Machine-learning estimates, not calculations

compound & theory & remark & result \\
\hline
tetragonal yttrium disilicide (001)/orthorhombic cobalt monoboride (210) interface & estimated r2SCAN+rVV10 & - & separation work 3.11 J/m² \\
Mo(110) on OsB2(110) (ruthenium diboride structure) & estimated r2SCAN+rVV10 & this method has passed no lab check, and failed one on pairs that react & ideal work of separation (W$_{sep}$) 5.02 J/m² \\
Pm-3m ScRh3(100) on R-3c LaAlO3(01-12) & estimated r2SCAN+rVV10 & this method failed a lab check: work of separation & separation work 1.52 J/m² \\
tetragonal cadmium germanium arsenide (100)/monoclinic Ba$_{2}$ZnO$_{3}$(001) interface & estimated r2SCAN+rVV10 & - & separation work 1.11 J/m² \\
hexagonal niobium gallium carbide (0001)/L21 Co$_{2}$MnGe(111) interface & estimated r2SCAN+rVV10 & - & separation work 5.19 J/m² \\
cubic silver bromide (100)/chalcopyrite copper aluminum ditelluride (001) interface & estimated r2SCAN+rVV10 & - & separation work 0.37 J/m² \\
yttrium(0001)/fluorite-type cobalt disilicide (110) stack & estimated r2SCAN+rVV10 & this method has passed no lab check, and failed one on pairs that react & ideal work of separation (W$_{sep}$) 3.32 J/m² \\
cubic iridium triphosphide (110)/cubic potassium zinc fluoride (110) interface & estimated r2SCAN+rVV10 & - & separation work 0.93 J/m² \\